{"compound": "GeO6S2", "space_group": "P21/c", "method": "ML-r²SCAN", "strongest infrared line's intensity [km/mol]": 1708}
{"compound": "CrEuF6", "space_group": "Fm-3m", "method": "ML-r2SCAN and HSE06", "strongest infrared line's intensity [km/mol]": 2130}
{"compound": "CsI3", "space_group": "Pnma", "method": "ML-r2SCAN+rVV10 and r2SCAN", "strongest infrared line's intensity [km/mol]": 67}
{"compound": "As2O7Sr2", "space_group": "C2/m", "method": "ML-r²SCAN", "strongest infrared line's intensity [km/mol]": 1399}